{"formula": "Ba2CrSbO6", "sg": "P63/mmc", "xc": "ML-r2SCAN", "B0 [GPa]": 142}
{"formula": "Be₃Co on amorphous HfO₂", "xc": "ML-r2SCAN", "remark": "a learned potential made the glass", "work of separation with slabs frozen at the interface geometry [J m⁻²]": 3.4}
{"formula": "orthorhombic SSe₂Sr₄Te", "sg": "#48", "xc": "ML-HSE06", "predicted energy band gap [eV]": 2.7}
{"formula": "amorphous Se₄₉Ga₃₃Ag₁₈", "xc": "ML-r²SCAN+rVV10", "remark": "a learned potential made the glass", "formation energy per atom [eV per atom]": -0.4}
{"formula": "CaMg", "sg": "Pnma", "case": "(101) surface", "xc": "ML-r2SCAN", "electron work function [eV]": 3.0}
{"formula": "rhombohedral CsS₂Tm", "sg": "#166", "case": "S-site Mg (MgS)", "xc": "ML-HSE06", "remark": "further charges may be stable; 4f levels left out", "(0/-) thermodynamic transition level above the valence band edge [eV]": 3.0}
{"formula": "two-layer Nb₃RhSe₈ slab", "xc": "ML-r²SCAN+rVV10", "remark": "this method failed a lab check", "reversible work of separation per unit interface area [J m⁻²]": 0.36}
{"formula": "Cu", "case": "Y at infinite dilution", "xc": "ML-r2SCAN", "solution enthalpy referenced to the pure solute element [eV]": 1.1}
{"formula": "F-43m ZnS(110) on Pnma SrCO3(001)", "xc": "ML-r²SCAN+rVV10", "remark": "this method failed a lab check", "work of separation (WoS) [J m⁻²]": 0.6}
{"formula": "(100)-oriented orthorhombic Cu₂S₃Si surface", "sg": "#44", "xc": "an ML model of the study of adsorption in HSE06+D4 (starting from r²SCAN's structures)", "energy of adsorption of NH₃ from the D4-corrected HSE06 hybrid functional [eV]": -1.3}
{"formula": "amorphous Hf₄₄Co₃₈P₁₈", "xc": "ML-r2SCAN", "remark": "a learned potential made the glass", "formation energy per atom [eV per atom]": -0.5}
{"formula": "monoclinic Cu₁₂Se₂₄Si₆Sr₅Zr", "sg": "#5", "xc": "ML-r2SCAN", "predicted energy band gap [eV]": 1.0}